Machine-learning estimates, not calculations

estimated r2SCAN+rVV10 gives the Zr(10-11) (P63/mmc)/Re(10-11) (P63/mmc) interface a work of separation of 5.09 J/m2.